Al₈Fe₄Sm(301) (space group I4/mmm) by ML-r2SCAN -> surface energy 1.78 J m-2
AlIn₂N₃(33-1) (space group Cm) by ML-r2SCAN -> surface energy 1.72 J m-2
LuCs₃Br₆(111) (space group C2) by ML-r2SCAN+rVV10 -> surface energy 0.19 J m-2
ordered In₁.₈₇₅Al₀.₁₂₅TeSe₄(112) (space group I-4) by ML-r2SCAN -> surface energy 0.26 J m-2
InCsSb₄(111) (space group Fddd) by ML-r2SCAN -> surface energy 0.23 J m-2
Nb₂KO₄(021) (space group Pmmn) by ML-r2SCAN -> surface energy 0.77 J m-2
Ag3Ge3SbP2 (space group P4mm), (103) surface by ML-r2SCAN+rVV10 -> surface energy 0.72 J m-2
AuLaO₃(110) (space group Pbcm) by ML-r2SCAN -> surface energy 0.93 J m-2
EuLi₃Sb₂(101) (space group P2₁/c) by ML-r2SCAN+rVV10 -> surface energy 0.68 J m-2
BeCd₃S₄(210) (space group Pmn2₁) by ML-r2SCAN -> surface energy 0.44 J m-2
β-Co₂P₂O₇(021) by ML-r2SCAN+rVV10 -> surface energy 0.97 J m-2
BiBaSe₂F(010) (space group Pmn2₁) by ML-r2SCAN+rVV10 -> surface energy 0.42 J m-2
ZnCo₄Fe₃(0001) (space group R-3m) by ML-r2SCAN -> surface energy 2.48 J m-2
Bi₇Ag₂In₂Sr₂(100) (space group I4) by ML-r2SCAN+rVV10 -> surface energy 0.54 J m-2
Al₅Ge(100) (space group Cmmm) by ML-PBEsol -> surface energy 0.91 J m-2
Sr6Al7O16F (space group I-42d), (101) surface by ML-r2SCAN -> surface energy 1.30 J m-2